Machine-learning estimates, not calculations

| Formula | Method | Remark | Work of separation [J/m2] |
|---|---|---|---|
| film of hexagonal MoC (112̄0) on orthorhombic Sr₂Ge (001) | surrogate r2SCAN+rVV10 | this method failed a lab check: work of separation | 1.99 |
| P6222 NbGe2(10-10) on P63/mcm Zr5Si3(10-10) | surrogate r2SCAN+rVV10 | - | 3.49 |
| film of hexagonal C (0001) on tetragonal RbAgO (110) | surrogate r2SCAN+rVV10 | this method failed a lab check: work of separation | 0.31 |
| film of cubic HoTl (110) on bcc Ra (110) | surrogate r2SCAN+rVV10 | - | 1.32 |
| film of hexagonal Hf₃Al₃C₅ (0001) on orthorhombic CaZrO₃ (010) | surrogate r2SCAN+rVV10 | this method failed a lab check: work of separation | 1.96 |
| film of tetragonal V₈N (100) on tetragonal GeO₂ (100) | surrogate r2SCAN+rVV10 | this method failed a lab check: work of separation | 5.12 |
| film of rhombohedral Bi₃Se₄ (0001) on hexagonal MoTe₂ (0001) | surrogate r2SCAN+rVV10 | this method failed a lab check: work of separation | 0.24 |
| Im-3m Cs(110) on Pnma YScO3(100) | surrogate r2SCAN+rVV10 | this method failed a lab check: work of separation | 0.51 |